GaAs0.9375P0.0625/Si0.09375Ge0.90625 on Si0.75Ge0.25(001)
functional: ML-HSE06 + spin-orbit coupling
remark: this method failed a lab check
electron barrier from the first layer into the second: 0.0 eV

SiGe (Ge content 18.75%)/ZnSe interface (substrate: GaAs(001))
functional: ML-HSE06 + spin-orbit coupling
remark: this method failed a lab check
electron barrier from the first layer into the second: 0.5 eV

InGaP (In content 50%)/HgMgSe (Hg content 12.5%) interface (substrate: InP(001))
functional: ML-HSE06 + spin-orbit coupling
remark: this method failed a lab check
electron barrier from the first layer into the second: 0.1 eV

AlAsP (P content 81.25%)/InAlAs (In content 56.25%) interface (substrate: InAs(001))
functional: ML-HSE06 + spin-orbit coupling
remark: this method failed a lab check
electron barrier from the first layer into the second: 0.1 eV

SiGe (Ge content 31.25%)/SiSn (Sn content 12.5%) interface (substrate: In0.8125Ga0.1875P(001))
functional: ML-HSE06 + spin-orbit coupling
remark: this method failed a lab check
electron barrier from the first layer into the second: 0.1 eV

InAsSb (Sb content 25%)/GaAsSb (Sb content 56.25%) interface (substrate: InAs0.75Sb0.25(001))
functional: ML-HSE06 + spin-orbit coupling
remark: this method failed a lab check
electron barrier from the first layer into the second: 0.3 eV

ZnSeTe (Te content 12.5%)/Al0.25Ga0.75As0.5Sb0.5 interface (substrate: In0.1875Al0.8125As(001))
functional: ML-HSE06 + spin-orbit coupling
remark: this method failed a lab check
electron barrier from the first layer into the second: 0.2 eV

GaN/In0.375Al0.5Ga0.125N interface (substrate: ZnO(10−10))
functional: ML-HSE06 + spin-orbit coupling
remark: this method failed a lab check
electron barrier from the first layer into the second: -0.4 eV

In0.1875Ga0.8125As0.375P0.625/InGaAs (In content 12.5%) interface (substrate: Ge(001))
functional: ML-HSE06 + spin-orbit coupling
remark: this method failed a lab check
electron barrier from the first layer into the second: -0.3 eV

InP/In0.4375Al0.5625As0.8125Sb0.1875 interface (substrate: InAs(110))
functional: ML-HSE06 + spin-orbit coupling
remark: this method failed a lab check
electron barrier from the first layer into the second: 0.3 eV

InAs0.625P0.375/Al0.4375Ga0.5625As0.5Sb0.5 on InAs0.125P0.875(001)
functional: ML-HSE06 + spin-orbit coupling
remark: this method failed a lab check
electron barrier from the first layer into the second: 0.9 eV

InGaAs (In content 18.75%)/AlGaAs (Al content 68.75%) interface (substrate: GaAs(001))
functional: ML-HSE06 + spin-orbit coupling
remark: this method failed a lab check
electron barrier from the first layer into the second: 0.5 eV

SiGe (Ge content 31.25%)/SiSn (Sn content 9.375%) interface (substrate: Si(110))
functional: ML-HSE06 + spin-orbit coupling
remark: this method failed a lab check
electron barrier from the first layer into the second: -0.2 eV

AlAs/InAlAs (In content 37.5%) interface (substrate: Ge(110))
functional: ML-HSE06 + spin-orbit coupling
remark: this method failed a lab check
electron barrier from the first layer into the second: 0.0 eV

Hg0.3125Zn0.3125Cd0.375S0.1875Se0.8125/AlP on In0.875Ga0.125P(110)
functional: ML-HSE06 + spin-orbit coupling
remark: this method failed a lab check
electron barrier from the first layer into the second: 0.7 eV

Si0.59375Ge0.40625/Si0.6875Ge0.3125 on Si(001)
functional: ML-HSE06 + spin-orbit coupling
remark: this method failed a lab check
electron barrier from the first layer into the second: 0.0 eV